Estimated by a model fitted to DFT

Within ML-r²SCAN+rVV10, Cmc21 Si2N2O(110) on Pnma Ca2Sn(001) is found to have an ideal work of separation of 1.62 J m⁻².
orthorhombic Ni2Ge(100)/hexagonal Cd(10-10) was studied in ML-r²SCAN+rVV10, where its ideal work of separation equals 1.98 J m⁻².
Within ML-r²SCAN+rVV10, fcc Cu(111)/monoclinic TaSb2(20-1) is found to have an ideal work of separation of 2.15 J m⁻².
orthorhombic Pd3B(001)/tetragonal CoPt(100) was studied in ML-r²SCAN+rVV10, where its ideal work of separation equals 3.43 J m⁻².
Within ML-r²SCAN+rVV10, P-3m1 TiSe2(0001) on P-31c Ti3O(10-10) is found to have an ideal work of separation of 2.17 J m⁻².
the Pb(001)/TaC(001) interface was studied in ML-r²SCAN+rVV10 (remark: this method has passed no lab check, and failed one on pairs that react), where its ideal work of separation equals 0.98 J m⁻².
Within ML-r²SCAN+rVV10, γ′-Cu3Al(100)/cubic SrHg(110) is found to have an ideal work of separation of 1.93 J m⁻².
Within ML-r²SCAN+rVV10, orthorhombic Nb2C(011)/double perovskite Ca3WO6(001) (remark: this method failed a lab check: work of separation) is found to have an ideal work of separation of 1.89 J m⁻².
the AgMg(110)/AlF3(11−20) interface was studied in ML-r²SCAN+rVV10 (remark: this method failed a lab check: a work of adhesion's change between two substrates), where its ideal work of separation equals 0.46 J m⁻².
P63/mmc C(0001) on F-43m CdSe(100) was studied in ML-r²SCAN+rVV10 (remark: this method failed a lab check: work of separation), where its ideal work of separation equals 0.28 J m⁻².
Within ML-r²SCAN+rVV10, hexagonal Hf(10-10)/orthorhombic KO(110) (remark: this method failed a lab check: work of separation) is found to have an ideal work of separation of 4.62 J m⁻².
cubic SrO(100)/rhombohedral SnSb2Te4(0001) was studied in ML-r²SCAN+rVV10, where its ideal work of separation equals 0.4 J m⁻².
Within ML-r²SCAN+rVV10, tetragonal NbTe4(100)/tetragonal Nb4O5(100) is found to have an ideal work of separation of 1.95 J m⁻².
Within ML-r²SCAN+rVV10, Pnma TiSi(210) on I4/mmm ZrH2(112) is found to have an ideal work of separation of 2.4 J m⁻².
Within ML-r²SCAN+rVV10, Fd-3m HfMo2(110) on Ia-3 Dy2O3(110) (remark: this method failed a lab check: work of separation) is found to have an ideal work of separation of 2.46 J m⁻².
Within ML-r²SCAN+rVV10, P6/mmm AlB2(10-11) on Pm-3m SrMg(110) is found to have an ideal work of separation of 1.75 J m⁻².